Output of a DFT surrogate for known or invented materials

sodium chromium nickel fluoride (Na2CrNiF7) (Fmm2, orthorhombic) by ML-r2SCAN+U (remark: without LO-TO splitting) -> top zone-centre optical mode 612 1/cm
MgZnSn2As4 (I-4) by ML-r2SCAN+rVV10 (remark: without LO-TO splitting) -> top zone-centre optical mode 303 1/cm
Rb2BaNb2O7 (C2/m) by ML-r2SCAN (remark: without LO-TO splitting) -> top zone-centre optical mode 807 1/cm
potassium lanthanum chloride (K2LaCl5) (Pnma, orthorhombic) by ML-r2SCAN+rVV10 (remark: without LO-TO splitting) -> top zone-centre optical mode 245 1/cm
Al5GeO2N5 (P63mc, hexagonal) by ML-r2SCAN (remark: without LO-TO splitting) -> top zone-centre optical mode 873 1/cm
francium potassium vanadium oxide (FrK11V7O22) (Ima2, orthorhombic) by ML-r2SCAN (remark: without LO-TO splitting) -> top zone-centre optical mode 950 1/cm
aluminum molybdenum oxide (Al3MoO6) (R32, rhombohedral) by ML-r2SCAN+U (remark: without LO-TO splitting) -> top zone-centre optical mode 792 1/cm
MgTi4C3N2 (P3m1) by ML-r2SCAN (remark: without LO-TO splitting) -> top zone-centre optical mode 764 1/cm
magnesium tin silicide (Mg4SnSi) (R-3m, rhombohedral) by ML-r2SCAN (remark: without LO-TO splitting) -> top zone-centre optical mode 289 1/cm
titanium chromium oxide (Ti4Cr2O) (Fd-3m, cubic) by ML-r2SCAN (remark: without LO-TO splitting) -> top zone-centre optical mode 469 1/cm
Nd2Pd2O5 (P42/m) by ML-r2SCAN (remark: without LO-TO splitting) -> top zone-centre optical mode 585 1/cm
niobium iron bismuth oxide (Nb4Fe3BiO16) (C2/m, monoclinic) by ML-r2SCAN (remark: without LO-TO splitting) -> top zone-centre optical mode 848 1/cm
HgB4O6F2 (P-1) by ML-r2SCAN+rVV10 (remark: without LO-TO splitting) -> top zone-centre optical mode 1484 1/cm
rubidium barium neptunium oxide (RbBa2NpO5) (Immm, orthorhombic) by ML-r2SCAN+U (remark: without LO-TO splitting) -> top zone-centre optical mode 623 1/cm
NbVO5 (Cc) by ML-r2SCAN (remark: without LO-TO splitting) -> top zone-centre optical mode 1020 1/cm
GeTi2O5 (Cmcm, orthorhombic) by ML-r2SCAN (remark: without LO-TO splitting) -> top zone-centre optical mode 816 1/cm
mercury gallium sulfide (HgGa2S2) (Pbca, orthorhombic) by ML-r2SCAN+rVV10 (remark: without LO-TO splitting) -> top zone-centre optical mode 384 1/cm
C14H3F4 (P63/mmc, hexagonal) by ML-r2SCAN (remark: without LO-TO splitting) -> top zone-centre optical mode 2657 1/cm
CrBa2 intermetallic (P63/mmc, hexagonal) by ML-r2SCAN (remark: without LO-TO splitting) -> top zone-centre optical mode 189 1/cm
C13H14MnNO3 (C2, monoclinic) by ML-r2SCAN+U (remark: without LO-TO splitting) -> top zone-centre optical mode 3212 1/cm
FrGdSiS4 (P2/m, monoclinic) by ML-r2SCAN+rVV10 (remark: without LO-TO splitting) -> top zone-centre optical mode 567 1/cm
Pd4CuInP (P4/mmm) by ML-r2SCAN (remark: without LO-TO splitting) -> top zone-centre optical mode 317 1/cm
CsSn(HPS3)2 (Cmc21) by ML-r2SCAN+U (remark: without LO-TO splitting) -> top zone-centre optical mode 2198 1/cm
Ca3Sc4O9 (R3) by ML-r2SCAN (remark: without LO-TO splitting) -> top zone-centre optical mode 695 1/cm